Estimates for ideal, clean interfaces

crystal & theory & remark & work of separation W$_{sep}$ [J m-2] \\
\hline
film of R-3m Bi (01-12) on Pm-3m SrHg (110) & ML-estimated r2SCAN+rVV10 & - & 1.24 \\
film of Fm-3m Al (111) on P-3m1 CaCd$_2$P$_2$ (0001) & ML-estimated r2SCAN+rVV10 & this method failed a lab check: work of separation & 0.96 \\
film of Pm-3m Pd$_3$Sn (110) on P2$_1$/c Pb$_2$O$_3$ (100) & ML-estimated r2SCAN+rVV10 & this method failed a lab check: work of separation & 1.63 \\
film of Pm-3m SrHg (100) on C2/m Nb$_6$C$_5$ (021) & ML-estimated r2SCAN+rVV10 & - & 1.9 \\
film of P4/mmm FePd (001) on Fm-3m Ir$_2$P (100) & ML-estimated r2SCAN+rVV10 & - & 7.1 \\
film of I4$_1$/amd Mo$_2$N (001) on Fm-3m La (100) & ML-estimated r2SCAN+rVV10 & - & 2.53 \\
Cmcm TiSi2(010) on Cmmm Ta5B6(010) & ML-estimated r2SCAN+rVV10 & - & 4.7 \\
film of P6$_3$/mmc Tm (0001) on P4/mmm MnIr (112) & ML-estimated r2SCAN+rVV10 & - & 3.92 \\
film of Pm-3m FeRh (110) on I-4 Ni$_3$P (110) & ML-estimated r2SCAN+rVV10 & - & 3.46 \\
film of Pnma NiSi (011) on Pmn2$_1$ Cu$_2$CdSiS$_4$ (010) & ML-estimated r2SCAN+rVV10 & this method failed a lab check: work of separation & 1.07 \\
film of P6$_3$mc InN (11-20) on Fd-3m ZnGa$_2$O$_4$ (100) & ML-estimated r2SCAN+rVV10 & - & 2.66 \\
film of P6$_3$/mmc Ti$_2$AlC (0001) on P6$_3$/mmc Ho (0001) & ML-estimated r2SCAN+rVV10 & - & 3.11 \\